Neural-network predictions for known or invented materials (not first-principles results)

formula & theory & remark & result \\
\hline
P-3m1 MgAl2C2(0001) on R-3m RbSmO2(10-11), fit 2 & ML-r2SCAN+rVV10 with HSE06 band edges & 4f levels left out & valence offset (film less substrate) 2.89 eV \\
interface of In₀.₅Ga₀.₅As₀.₉₃₇₅Sb₀.₀₆₂₅ with In₀.₆₂₅Ga₀.₃₇₅As₀.₈₁₂₅P₀.₁₈₇₅ on InP(001) & ML-HSE06 with spin–orbit coupling & this method failed a lab check & hole barrier from the first layer into the second 0.14 eV \\